Machine-learning estimates for possibly hypothetical materials:

- monoclinic InPt₂Y [P2₁/m, #11], neutral missing Pt atom, Pt-rich limit: ML-DFT (r2SCAN) defect formation enthalpy ΔHf 1.52 eV
- tetragonal MgPPd₅ [P4/mmm, #123], neutral missing Mg atom, Mg-rich limit: ML-DFT (r2SCAN) defect formation enthalpy ΔHf 3.72 eV
- orthorhombic Ca₃GeS₄ [Pmm2, #25], neutral missing Ca atom, Ca-rich limit: ML-DFT (r2SCAN) defect formation enthalpy ΔHf 5.75 eV
- Mg3Ga2Se6 [C2], neutral Se vacancy, Se-rich: ML-DFT (r2SCAN) defect formation enthalpy ΔHf 2.72 eV